Machine-learning estimates, not calculations

crystal & symmetry & system & theory & remark & result \\
\hline
baddeleyite-type HfO2 & - & nearest-neighbor pair of a copper interstitial and tungsten at a hafnium site & surrogate HSE06 & shallow levels aren't counted & -1/-2 ionization level above the VBM 5.02 eV \\
θ-Al2O3 & C2/m & nearest-neighbour pair of interstitial Cr and one Se atom in place of a host O atom & ML-HSE06 & shallow levels aren't counted & transition level above valence band (+1/0) 4.76 eV \\
4H-SiC & P63mc & S substituting for C and interstitial Mn on neighbouring sites & ML-predicted HSE06 & shallow levels aren't counted & +2/+1 charge-state transition energy above the VBM 1.6 eV \\